S_Sb in AsO5Sb (space group P212121) was studied in ML-r2SCAN with HSE06 band edges (remark: further charges may be stable), where its transition level above valence band (+1/0) equals 2.59 eV. Within ML-DFT (r2SCAN), ZnVF5·2H2O (space group Imma) is found to have an electronic permittivity of 2.36. Br5F5Fr4W (space group P-1) was studied in ML-hybrid DFT (HSE06), where its predicted band gap equals 2.26 eV. Within ML-DFT (r2SCAN), Mg2N4SrW (space group Pmn21) (remark: without LO-TO splitting) is found to have a highest zone-center phonon of 920 cm-1. O9Ta2V4 (space group P-3c1) was studied in ML-hybrid DFT (HSE06), where its predicted band gap equals 2.27 eV. Within ML-r2SCAN with HSE06 band edges, interstitial Ga in Ga2O3 (space group Imm2) (in the growth that favours it most) (remark: further charges may be stable) is found to have a formation energy with Fermi level in mid gap of -0.31 eV. Hf2TiBi (space group C2/m) was studied in ML-DFT (r2SCAN), where its predicted band gap equals 0.00 eV. Within ML-r2SCAN+rVV10, La6LiTe5 (space group C2/m) is found to have a predicted band gap of 0.00 eV. Within ML-DFT (r2SCAN), N4Ti8Zn (space group Cmmm) is found to have a shear modulus of 108 GPa. Within ML-r2SCAN+rVV10 with HSE06 band edges, a Ba3P4(010)/AgBr(100) stack is found to have a valence offset (film less substrate) of 1.07 eV. Within ML-r2SCAN+rVV10, Br2O5 (space group P21/c) is found to have a formation energy of 0.20 eV/atom. Within an ML model of a dielectric-dependent hybrid+SOC, the SrHfO3/AgTaO3 heterojunction, strained to LaLuO3 (001) (remark: this method failed a lab check) is found to have an electron barrier from the first layer into the second of -2.25 eV. Within ML-DFT (r2SCAN), a dilute Ti solute in Co (space group Fm-3m) is found to have a heat of solution from its element of -0.80 eV. Within ML-r2SCAN+rVV10, Ca3In11Sn6Sb2S28 (space group P4mm) is found to have a shear modulus of 18.9 GPa. a ZrOs/4H-SiC(000-1) Schottky junction was studied in ML-DFT (r2SCAN), where its interface energy equals 2.07 J/m². Within ML-DFT (r2SCAN), the CaCuGa6Ir6Mg3(20-21) surface (space group P-62m) is found to have a work function of 4.13 eV.